Neither calculated nor measured, every value below is a machine-learned model's estimate of what the named method would find. Some random noise has been added.

At the ML-r2SCAN+rVV10 level, the film-substrate work of separation (including relaxation, with the impurity remaining on the surface where it is more stable) for Rh(001) on polar orthorhombic hafnia-structured ZrO2(100) with 6.8 atoms of fluorine per square nanometre where the two meet (remark: this method failed a lab check: a work of adhesion's change between two substrates) is 2.4 J m⁻².
The entry for the RuAl(110)/NbB(111) stack with oxygen at a coverage of 0.30 ML between the layers (remark: not checked against measurements) records the ML-r2SCAN meta-GGA interfacial work of separation as about 2.5 J m⁻².
ML-r2SCAN+rVV10 puts the interfacial work of separation (both surfaces relaxed, impurity retained by the one that binds it more strongly) for Sn(100) in contact with TiN(001) across an interface containing boron at an areal density of 13.4 nm^-2 (remark: this method has passed no lab check, and failed one on pairs that react) at 1.8 J m⁻².
With the ML-r2SCAN meta-GGA functional, the relaxed separation energy per unit area for Pd(001) on B-terminated Mo2B(001) with sulfur at 9.8 atoms per nm² trapped beneath the film (remark: not checked against measurements) works out to 1.0 J m⁻².
For the Ag(001)/Mo2N(001) interface with a sheet density of 4.2e14 carbon atoms per cm² (remark: not checked against measurements), the ML-r2SCAN meta-GGA impurity-modified work of separation is 1.02 J m⁻².
Result for an interface holding 9.1e14 atoms/cm² of nitrogen between TiN(001) and MoB(112) (remark: not checked against measurements), ML-r2SCAN meta-GGA level, work of separation (relaxed separated slabs minus the joined interface, per unit area, with the impurity on its preferred side): 1.28 J m⁻².
The predicted relaxed work of separation for TaN-terminated ε-TaN-structured TaN(11-21) coated with Cu(111), with titanium at an areal density of 2.9 nm^-2 at the boundary (remark: this method has passed no lab check, and failed one on pairs that react), using ML-r2SCAN+rVV10, is 3.2 J m⁻².
In the case of C49-structured TiSi2(001) coated with Al3Sc(111), with a sheet density of 4.2e14 magnesium atoms per cm² at the boundary (remark: this method has passed no lab check, and failed one on pairs that react), the work of separation (relaxed, with the impurity staying on whichever surface gives the lower energy) from ML-r2SCAN+rVV10 is about 1.7 J m⁻².
Evaluating the work of separation (relaxed, with the impurity staying on whichever surface gives the lower energy) for V(110) bonded to rutile-structured TiO2(100) with oxygen at a dose of 3.7e14 cm^-2 in between (remark: not checked against measurements) with ML-r2SCAN meta-GGA gives about 2.3 J m⁻².
What does ML-r2SCAN meta-GGA give for the film-substrate work of separation (including relaxation, with the impurity remaining on the surface where it is more stable) of Cr(110) deposited over 12.9 atoms/nm² of oxygen on N-terminated ε-TaN-structured TaN(11-21) (remark: not checked against measurements)? 1.24 J m⁻².
Here the relaxed work of separation (impurity left on the energetically preferred surface) for Ru(0001) on SrO(110) with a sheet density of 6.2e14 carbon atoms per cm² trapped beneath the film (remark: this method failed a lab check: a work of adhesion's change between two substrates) is given by ML-r2SCAN+rVV10 as about 2.26 J m⁻².
